formula  space group  case  functional  remark  result
Si$_{0.9}$Ti$_{0.1}$O$_{1.71}$N$_{0.19}$ on a Si substrate  -  -  ML-r²SCAN with hybrid band edges  a learned potential made the glass; this method failed a lab check  electron barrier 1.91 eV
K$_{2}$HgO$_{2}$(001) with a CrSb(10-11) overlayer  -  -  ML-r²SCAN+rVV10 with HSE06 band edges  this method failed a lab check  electron barrier 0.90 eV
NbCrN on InGaP2(001)  -  -  ML-r²SCAN with HSE06 band edges  this method failed a lab check  electron barrier 0.71 eV
C$_{13}$H$_{11}$FeNO  P-1  T = 300 K  ML-r²SCAN+rVV10  -  isotopically pure lattice thermal conductivity 2.07 W/(m K)